Estimates, from a fitted model

Columns: ML-estimated bandgap [electron-volts]; ML-estimated formation enthalpy [eV/atom]; ML-estimated compression modulus [gigapascals]; ML-estimated thermal conductivity κ [W/(cm K)]; ML-estimated mean atomic volume [Å³]
BiMnAlO5 is 1.8 -2.18 115 0.0262 11.93
Ir2O4Pb is 1.1 -0.91 151 0.0434 12.88
Sn3Cr0.5W0.5O6 is 2.1 -1.78 34.5 0.0212 16.47
Ta0.38Hf0.5N0.62O1.5 is 2.6 -2.72 191 0.0424 11.88
Ag0.7S0.3N is 2.7 0.48 39.1 0.0079 15.73
W0.2Bi2Mo0.8O6 (Pca2_1, orthorhombic) is 2.6 -1.69 54 0.0180 13.77
ScTlSe1.8S0.2 is 1.0 -1.38 47.1 0.0100 25.4
Sr2NdInSe5 is 2.3 -1.80 46.4 0.0075 28.0
Cs2BeHgI6 is 2.7 -1.07 11.7 0.00308 43.5
FeTe0.99S0.01 is 0.55 -0.12 32.7 0.0336 21.5
Ba1.4Sr0.6Zn0.2B2S5.2 is 3.4 -1.42 34.5 0.0103 23.2
IScP2O7 (P2_1, monoclinic) is 3.9 -2.56 47.6 0.0285 15.52
Mg0.78Mn0.22GeN2 is 3.2 -0.68 156 0.112 12.08
TlTmSe1.6O0.4 is 1.6 -1.73 48.7 0.0083 25.1
Ca2.97Ba0.03La2TeO9 is 4.2 -3.05 127 0.0182 14.27
Pd0.95Sn0.05Se2 is 0.71 -0.29 43.1 0.068 21.4
K2La2Si3O10 is 6.6 -3.28 70 0.0198 14.69
BaHfTe3 is 0.47 -1.40 43.3 0.0055 33.3
MgAg2SnS4 is 2.2 -0.65 51 0.0090 23.5
P-1 Ce0.03Er1.97Se3O9 is 4.4 -2.09 41.1 0.0173 14.83
AgIn2.98La0.02Sb2Te2 is 0.31 -0.23 40.0 0.0139 33.0
Zn3Au2O6 is 2.0 -0.98 110 0.0460 12.49
Co2S3 is 0.52 -0.53 104 0.077 14.78
Al0.9Sr0.55Sb0.45Te0.1 is 0.9 -0.68 45.8 0.0223 27.1
Cu2Zn0.39Cd0.61SnS4 is 1.4 -0.55 68 0.0283 20.8
BaGeN2 is 3.3 -0.75 102 0.059 16.29
NaB14.4Ge0.6 is 1.7 -0.15 165 0.208 8.33
Cs0.86Rb0.14PbI3 is 1.9 -1.06 11.7 0.00243 45.8
Cu3In2O6 is 1.8 -1.30 154 0.065 11.42
Fe2W3O8 is 1.1 -1.85 154 0.053 11.21
Rb0.16Tl1.84SnAs2Se6 is 1.2 -0.32 23.4 0.0051 28.1
PrZnB5O10 is 6.3 -2.83 163 0.0398 9.27